R-3m TlBiTe2(0001) on P42/mnm SnO2(110) was studied in ML-r²SCAN+rVV10 with HSE06 band edges, where its VBO (film relative to the substrate) equals 3.3 eV.
P63/mmc MoTe2(0001) on P63/mmc MoSe2(0001) was studied in ML-r²SCAN+rVV10 with HSE06 band edges, where its VBO (film relative to the substrate) equals 0.2 eV.
Within ML-r²SCAN+rVV10 with HSE06 band edges, Fm-3m MgO(100) on Fm-3m Li2O(111) is found to have a VBO (film relative to the substrate) of -0.6 eV.
Within ML-r²SCAN+rVV10 with HSE06 band edges, the RuGa₂ (001)/RbTmS₂ (0001) interface (remark: 4f levels left out) is found to have a VBO (film relative to the substrate) of 0.3 eV.